Machine-learning estimates, not calculations

Task: estimate the estimated HSE06 result for Sn on Hf's site next to interstitial Ni in monoclinic HfO2 [P21/c].
Answer: binding energy Eb (energy released on pairing) for (Sn_Hf-Ni_i)³⁺ formed from Sn_Hf⁰ + Ni_i³⁺ 0.14 eV